Surrogate-model predictions

Calculations on PdCu3(100)/platinum ditelluride (0001) with ML-r²SCAN+rVV10 yield a work of separation of 1.57 J/m².
With ML-r²SCAN+rVV10, we obtain for KErTe2(10-14)/yttrium scandate (100) a work of separation of 0.88 J/m².